Surrogate-model predictions

Task: estimate the ML-HSE06 result for Fe on Ga's site next to interstitial vanadium (V, which isn't a vacancy) in wurtzite GaN (P63mc) (remark: shallow levels aren't counted).
Answer: transition level ε(+3/+2) measured from the VBM 0.39 eV

Task: estimate the surrogate HSE06 result for a Mn interstitial defect adjacent to a H interstitial defect (Mn_i–H_i) in Ge (remark: shallow levels aren't counted).
Answer: transition level ε(+1/0) measured from the VBM 0.28 eV

Q: What does ML-HSE06 give for Be on Si's site next to interstitial Na in alpha-quartz SiO2 (P3221) (remark: shallow levels aren't counted)?
A: The transition level ε(+1/0) measured from the VBM is 0.91 eV.

Task: estimate the ML-predicted HSE06 result for a F interstitial defect adjacent to substitutional Al on the Zr site (F_i–Al_Zr) in monoclinic ordered Hf0.5Zr0.5O2 (Pc) (ordered alloy) (remark: shallow levels aren't counted).
Answer: transition level ε(0/-2) measured from the VBM 1.77 eV

Q: What does ML-HSE06 give for substitutional Si on the Hf site adjacent to substitutional Sc on the Hf site (Si_Hf–Sc_Hf) in ferroelectric orthorhombic HfO2 (remark: shallow levels aren't counted)?
A: The transition level ε(+2/+1) measured from the VBM is 0.51 eV.

Task: estimate the ML-HSE06 result for substitutional Si on the B site adjacent to substitutional Hf on the B site (Si_B–Hf_B) in h-BN (remark: shallow levels aren't counted).
Answer: transition level ε(+1/0) measured from the VBM 2.89 eV

Task: estimate the surrogate HSE06 result for substitutional P on the As site adjacent to substitutional Cu on the Ga site (P_As–Cu_Ga) in gallium arsenide (GaAs) (remark: shallow levels aren't counted).
Answer: transition level ε(0/-1) measured from the VBM 0.22 eV

Q: What does ML-predicted HSE06 give for an O interstitial defect adjacent to substitutional Sc on the Si site (O_i–Sc_Si) in 4H-SiC (remark: shallow levels aren't counted)?
A: The transition level ε(0/-1) measured from the VBM is 1.07 eV.

Task: estimate the estimated HSE06 result for substitutional Ni on the Ga site adjacent to substitutional Cl on the O site (Ni_Ga–Cl_O) in β-Ga2O3 (remark: shallow levels aren't counted).
Answer: transition level ε(+2/+1) measured from the VBM 0.55 eV

Q: What does ML-HSE06 give for C on O's site next to interstitial H in rutile SnO2 (P42/mnm) (remark: shallow levels aren't counted)?
A: The transition level ε(+5/+3) measured from the VBM is 0.97 eV.

Task: estimate the estimated HSE06 result for a C interstitial defect adjacent to substitutional Cu on the Ge site (C_i–Cu_Ge) in zinc blende Si0.5Ge0.5 (F-43m) (ordered alloy) (remark: shallow levels aren't counted).
Answer: transition level ε(-1/-2) measured from the VBM 0.93 eV

Task: estimate the ML-estimated HSE06 result for substitutional Ti on the Al site adjacent to substitutional Hf on the Al site (Ti_Al–Hf_Al) in rhombohedral perovskite LaAlO3 (remark: shallow levels aren't counted).
Answer: transition level ε(+2/+1) measured from the VBM 3.88 eV